# Machine-learning estimates for known or invented materials

Calculations on the InGaAs (In fraction 0.375)/AlGaAs (Al fraction 0.6875) interface, strained to In0.5Al0.5As (001) with ML-HSE06 + SOC (remark: this method failed a lab check) yield a VBO (In0.375Ga0.625As − Al0.6875Ga0.3125As) of 0.26 eV. With ML-HSE06 + SOC, we obtain for the InAlN (In fraction 0.125)/AlGaN (Al fraction 0.0625) interface, strained to GaN (10−10) (remark: this method failed a lab check) a VBO (In0.125Al0.875N − Al0.0625Ga0.9375N) of -0.40 eV. With ML-HSE06 + SOC, we obtain for In0.4375Ga0.5625As/In0.375Al0.625As on In0.375Al0.625As(110) (remark: this method failed a lab check) a VBO (In0.4375Ga0.5625As − In0.375Al0.625As) of 0.33 eV. Calculations on the InGaAs (In fraction 0.625)/MgSSe (Se fraction 0.375) interface, strained to InP (001) with ML-HSE06 + SOC (remark: this method failed a lab check) yield a VBO (In0.625Ga0.375As − MgS0.625Se0.375) of 1.99 eV. Calculations on In0.125Ga0.875As0.1875P0.8125/In0.125Al0.875P on GaAs(001) with ML-HSE06 + SOC (remark: this method failed a lab check) yield a VBO (In0.125Ga0.875As0.1875P0.8125 − In0.125Al0.875P) of 0.58 eV. With ML-HSE06 + SOC, we obtain for Al0.75Ga0.25P/In0.5625Al0.4375P on Al0.5625Ga0.4375P(001) (remark: this method failed a lab check) a VBO (Al0.75Ga0.25P − In0.5625Al0.4375P) of -0.39 eV. With ML-HSE06 + SOC, we obtain for AlAs0.125P0.75Sb0.125/In0.125Ga0.875As on GaAs(110) (remark: this method failed a lab check) a VBO (AlAs0.125P0.75Sb0.125 − In0.125Ga0.875As) of -0.59 eV. Calculations on the In0.375Al0.625As0.125P0.875/GaAsP (P fraction 0.375) interface, strained to InP (001) with ML-HSE06 + SOC (remark: this method failed a lab check) yield a VBO (In0.375Al0.625As0.125P0.875 − GaAs0.625P0.375) of -0.60 eV. With ML-HSE06 + SOC, we obtain for AlAs/Zn0.5625Cd0.4375Se0.9375Te0.0625 on GaAs(001) (remark: this method failed a lab check) a VBO (AlAs − Zn0.5625Cd0.4375Se0.9375Te0.0625) of 0.17 eV. Calculations on Al0.0625Ga0.9375P/In0.3125Ga0.6875P on GaAs(110) with ML-HSE06 + SOC (remark: this method failed a lab check) yield a VBO (Al0.0625Ga0.9375P − In0.3125Ga0.6875P) of 0.05 eV. With ML-HSE06 + SOC, we obtain for the GaP/InGaAs (In fraction 0.875) interface, strained to InP (001) (remark: this method failed a lab check) a VBO (GaP − In0.875Ga0.125As) of -0.17 eV. With ML-HSE06 + SOC, we obtain for the ZnCdSe (Zn fraction 0.6875)/In0.4375Al0.5625As0.375P0.625 interface, strained to In0.5Al0.5As (001) (remark: this method failed a lab check) a VBO (Zn0.6875Cd0.3125Se − In0.4375Al0.5625As0.375P0.625) of -0.38 eV.